Estimated by a model fitted to DFT

HfIr3(110) deposited on Pd2B(101) | ML-predicted r2SCAN+rVV10 | interfacial work of separation: 4.6 J/m2
Tl(0001)/NiGe(011) (MnP structure) | ML-predicted r2SCAN+rVV10 (remark: this method has passed no lab check, and failed one on pairs that react) | interfacial work of separation: 1.4 J/m2
CsICl2(11-20) deposited on SiGe(110) | ML-predicted r2SCAN+rVV10 | interfacial work of separation: 0.6 J/m2
Fd-3m YNi2(111) on P63/mmc Pt2B(0001) | ML-predicted r2SCAN+rVV10 | interfacial work of separation: 4 J/m2
OsP2(010) deposited on Ca2SiO4(010) | ML-predicted r2SCAN+rVV10 | interfacial work of separation: 0.9 J/m2
Ag(100) deposited on TaON(11-1) | ML-predicted r2SCAN+rVV10 (remark: this method failed a lab check: work of separation) | interfacial work of separation: 1 J/m2
Fd-3m PrMg2(110) on F-43m InAs(110) | ML-predicted r2SCAN+rVV10 (remark: this method failed a lab check: work of separation) | interfacial work of separation: 2 J/m2
Ti5Te4(110) deposited on CaCrO4(101) | ML-predicted r2SCAN+rVV10 (remark: this method failed a lab check: work of separation) | interfacial work of separation: 0.9 J/m2
Pt(111) on WSi-ended W5Si3(110) (W5Si3 structure) | ML-predicted r2SCAN+rVV10 (remark: this method has passed no lab check, and failed one on pairs that react) | interfacial work of separation: 5.2 J/m2
I4/mcm Hf2Si(001) on Im-3m W(100) | ML-predicted r2SCAN+rVV10 | interfacial work of separation: 6 J/m2
F-43m ScPdSb(110) on P-4m2 InGaSb2(100) [zincblende (110)] | ML-predicted r2SCAN+rVV10 | interfacial work of separation: 1.9 J/m2
Rh(110) deposited on HfB2(11-20) | ML-predicted r2SCAN+rVV10 | interfacial work of separation: 5.1 J/m2